Estimated by a model fitted to DFT

MnPd (110) [P4/mmm] covered by LuIr$_{2}$ (110) [Fd$\bar{3}$m] / surrogate r2SCAN+rVV10 / separation work 3.83 J m-2
Bi$_{2}$O$_{2}$Se (101) [I4/mmm] covered by MoP (10$\bar{1}$0) [P$\bar{6}$m2] / surrogate r2SCAN+rVV10 (remark: this method failed a lab check: work of separation) / separation work 0.86 J m-2